BaTeS3 (space group Pnma) / ML-r²SCAN and r²SCAN+rVV10 / static εr: 13.9
orthorhombic BaAg₂SeS (space group P2₁2₁2₁, no. 19) / ML-DFT-r2SCAN / static εr: 15.3
monoclinic K₄La₃Sc₃In₂O₁₄ (space group P2/c, no. 13) / ML-DFT-r2SCAN / static εr: 18.4
K2Pt3Te4 (space group Fmmm) / ML-r²SCAN and r²SCAN+rVV10 / static εr: 13.6